Formula; Symmetry; System; Method; Result
HfMg15Pd7Se3; P4/mmm; -; ML-r2SCAN meta-GGA; minimum unscreened plasma frequency 2.18 eV
Ti₃TaW₈; P3̄m1; -; ML-r2SCAN meta-GGA; ε2^inter(1.25 eV) 28.9
CuTi4Zn8; P-62c; -; ML-r2SCAN meta-GGA; minimum unscreened plasma frequency 1.83 eV
GaSe(0001) (P6̄m2)/trigonal SiO₂(101̄0) heterointerface; -; -; ML-r2SCAN+rVV10 with HSE06 band edges; CBM of GaSe relative to SiO₂ -2.38 eV
chromium(II) hydrazinium sulfate; P1̄; neutral O vacancy defect (VO); ML-r2SCAN meta-GGA; vacancy-induced Δμ_tot 0.021 μB
MoCoB₄; P6/mmm; -; ML-r2SCAN meta-GGA; longitudinal wave speed cL 9.08 km/s
GaAs₃O₉; P1̄; temperature: 300 K; ML-r2SCAN meta-GGA; κph with boundary scattering for 100 nm grains 2.87 W/(m K)
Au₂CuInSe₄; I4̄2m; -; ML-r2SCAN meta-GGA; ε2^inter(1 eV) 9.5
Ca₅B₁₀Ru₉Pt₆; Pmm2; -; ML-r2SCAN meta-GGA; Js 0.020 T
InV₆Se₈; P1̄; -; ML-r2SCAN meta-GGA; estimated smallest direct gap 0.33 eV
K₄Mn₃Cl₁₀; I4/mmm; -; ML-r2SCAN+U+rVV10; effective mass of holes in the c direction 5.4 m_e
BaTl; Pm3̄m; -; ML-r2SCAN meta-GGA; real part of the dielectric constant at a wavelength of 633 nm -8.4
Mg₅RuSe₅S₂; Immm; -; ML-r2SCAN+rVV10; estimated band-gap energy (incl. SOC) 0.15 eV
Ba₄Cu₄S₃IF₄; P4/nmm; -; ML-HSE06 hybrid DFT; αe 40.0 Å³ per formula unit
Ba3NaSc6AuSe14; P-1; at 300 K; ML-r2SCAN meta-GGA; percent 4-phonon contribution to τ⁻¹ of heat-carrying phonons 8.2
LaYCo₆S₆O₆; R3̄m; -; ML-r2SCAN+U; zone-center wavenumber νLO of the highest longitudinal mode 665 cm^-1
ZrPt₇; I4/mmm; -; ML-r2SCAN meta-GGA; reflectivity for light of wavelength 450 nm 60.0 %
Ca3La2Ga7Cu7Ir; Imm2; -; ML-r2SCAN meta-GGA; ρλ along the worst axis 30.5 ×10⁻¹⁶ Ω m²
Nb₃Al₂₀VO₃₂; P1; temperature: 300 K; ML-r2SCAN+rVV10; CV 2.84 MJ/(m³ K)
Ga₃Ge₂BPd₉; Amm2; -; ML-r2SCAN meta-GGA; average speed of sound 2.39 km/s
Bi6SnSe10; R-3m; -; ML-r2SCAN+rVV10; vibrational Helmholtz free energy at 100 K 9.5 meV atom⁻¹
BaIr₂B; I4₁/amd; -; ML-r2SCAN meta-GGA; largest atom-resolved magnetic moment 0.121 μB
BaIrCuZn; R3m; -; ML-r2SCAN meta-GGA; g(EF) 0.471 per eV per atom
ScIr₄ZnGa₂; P4/mmm; neutral Ga vacancy defect (VGa), under gallium-rich conditions; ML-r2SCAN meta-GGA; formation energy before relaxation 3.44 eV
W₂Rh₃Ir₃; P6̄m2; -; ML-r2SCAN meta-GGA; Fermi-level density of states 0.66 per eV per atom
CrVW₂O₆; R3; temperature: 300 K; ML-r2SCAN+U; median mean free path of heat carriers 131 nm
C10H9NO3Se; P-1; -; ML-r2SCAN+rVV10 shifted to the HSE06 gap; lowest photon energy with direct absorption coefficient α_dir ≥ 10 μm⁻¹ 4.12 eV
Sr₂NiCuSn₄; Amm2; -; ML-r2SCAN meta-GGA; maximum plasma frequency 4.89 eV
CuH₁₄C₈N₄O₆; P2₁; -; ML-r2SCAN meta-GGA; longitudinal piezoelectric g constant maximised over direction 101 mV m/N
NaAg₃Ge₂O₆; P1; -; ML-r2SCAN meta-GGA; estimated derivative of the band gap with respect to ln V -0.06 eV
TiNi₄Zn; C2/m; -; ML-r2SCAN meta-GGA; ρλ along the worst axis 14.9 ×10⁻¹⁶ Ω m²
Rb₂LaBiO₄; C2/c; temperature: 300 K; ML-r2SCAN meta-GGA; CV 1.84 MJ/(m³ K)